Values estimated by a neural network for materials that may not exist (not calculations)

We ran ML-r2SCAN on Ca₃Zn₂ in P4₂/mnm, no. 136 and found that its lowest of the three principal unscreened plasma energies is 2.50 eV.
When HfMgAg₂Pd in R3̄m, no. 166 is calculated with ML-r2SCAN, the solar absorptance αs (opaque) is 40.9 %.
When CaZnAl₃ in I4mm, no. 107 is calculated with ML-r2SCAN, the E-modulus is 118 GPa.
When Sr3In3Si5As7 in Pmmm is calculated with ML-r²SCAN shifted to the HSE06 gap, the direct absorption edge (α = 1 μm⁻¹) is 1.36 eV.